Bi₃Ca₅ (10-11) (space group P6₃/mcm, no. 193); ML-RPBE; RPBE adsorption energy of N -0.1 eV
V₂Ta₃ (11-20) (space group R-3m, no. 166); ML-RPBE; RPBE adsorption energy of Cl -2.2 eV